Rough figures, taken from calculations and perturbed at random

monoclinic HfO2 [P21/c], W substituting for Hf next to Si on the Hf sublattice; approximate HSE06; binding energy (positive if they attract) (between neutral defects): 0.15 eV